- NaLiO (C2/m): ML-r2SCAN+rVV10 ρ_calc 2.4 g/cm3
- Hf2Co2Al intermetallic (No. 71): ML-r²SCAN cohesion energy 5.6 eV/atom
- Cs2TaI4Br2 (No. 12): ML-r2SCAN+rVV10 conduction-band density-of-states effective mass 3 mₑ
- samarium manganese oxide Sm2Mn2O7 (No. 227): ML-PBEsol+U, of the electrons alone, at long wavelengths double refraction 0.00
- Cd7Zn2(OH)Se2S6F (No. 11): ML-DD-r2SCANH with spin-orbit coupling minimum direct energy gap less the fundamental gap with the dielectric-dependent hybrid DD-r²SCANH 0.00 eV
- MnMo6Cu5 intermetallic (No. 65): ML-r²SCAN universal anisotropic index 1.2
- zinc vanadium oxide Zn4V2O9 (No. 4), N_O: ML-r2SCAN with HSE06 band edges (remark: further charges may be stable) transition level ε(0/−) measured down from the CBM 2.9 eV
- actinium samarium copper selenide AcSm2CuSe4 (No. 63): ML-HSE06 (remark: 4f moments left out) magnetic moment per atom 0.00 μB/atom